Estimates for ideal, clean interfaces

| formula | theory | remark | ideal work of separation [J/m²] |
|---|---|---|---|
| TaN(10-10) (P-62m) deposited on Zr3Te(110) (I-4) | estimated r2SCAN+rVV10 | - | 4.8 |
| Sr(0001) (P63/mmc) deposited on Pt(110) (Fm-3m) | estimated r2SCAN+rVV10 | - | 3.8 |
| Mo-terminated CuAl2-type Mo2B(001) with a CuZn(110) overlayer | estimated r2SCAN+rVV10 | this method has passed no lab check, and failed one on pairs that react | 3.7 |
| N-terminated δ-MoN-type MoN(11−20) with an In(101) overlayer | estimated r2SCAN+rVV10 | this method has passed no lab check, and failed one on pairs that react | 0.9 |